Estimates for ideal, clean interfaces

[ML-r²SCAN+rVV10] orthorhombic Pd₃Te₂(010)/tetragonal ZnSnP₂(110) (remark: this method failed a lab check: work of separation): separation work = 1.4 J m⁻²
[ML-r²SCAN+rVV10] tetragonal Mo₂B(101)/hexagonal ScB₂(101̄1): separation work = 4.3 J m⁻²
[ML-r²SCAN+rVV10] AlB2-type YbSi₂(112̄0)/hexagonal Hf₅Al₃N(0001): separation work = 3 J m⁻²
[ML-r²SCAN+rVV10] P-3m1 NiTe2(0001) on I4/mcm V5Si3(100): separation work = 2.8 J m⁻²
[ML-r²SCAN+rVV10] rhombohedral LaCuO₃(112̄0)/L12 HfIr₃(110): separation work = 4.1 J m⁻²
[ML-r²SCAN+rVV10] C2/c LaNbO4(22-1) on Pnma SnS(100): separation work = 0.5 J m⁻²
[ML-r²SCAN+rVV10] CsCl-type TmTl(100)/spinel MgIn₂S₄(100) (remark: this method failed a lab check: work of separation): separation work = 3.2 J m⁻²
[ML-r²SCAN+rVV10] tetragonal Ca₂ZnN₂(001)/β-TeO₃(011̄2): separation work = 3.1 J m⁻²
[ML-r²SCAN+rVV10] Zr(0001) on top of RhSi(001) (FeSi structure) (remark: this method has passed no lab check, and failed one on pairs that react): ideal work of separation (W_sep) = 4 J m⁻²
[ML-r²SCAN+rVV10] hexagonal NdGa₂(101̄2)/tetragonal CdZnTe₂(001) [zincblende (100)] (remark: this method failed a lab check: work of separation): separation work = 1.6 J m⁻²
[ML-r²SCAN+rVV10] hexagonal Ti(101̄0)/α-Ga(001): separation work = 3.2 J m⁻²
[ML-r²SCAN+rVV10] Fd-3m NdMg2(111) on P63/mmc Pm(0001): separation work = 2 J m⁻²
[ML-r²SCAN+rVV10] perovskite CaSnO₃(010)/cubic ZnAl₂O₄(110): separation work = 1.6 J m⁻²
[ML-r²SCAN+rVV10] P4/mmm MnPt(001) on I4/mcm CoSn2(101): separation work = 2.6 J m⁻²
[ML-r²SCAN+rVV10] orthorhombic Ti₉Se₂(100)/orthorhombic Rb₂Se₃(110) (remark: this method failed a lab check: work of separation): separation work = 2 J m⁻²
[ML-r²SCAN+rVV10] bcc K(100)/orthorhombic TlAgTe(100) (remark: this method failed a lab check: work of separation): separation work = 0.8 J m⁻²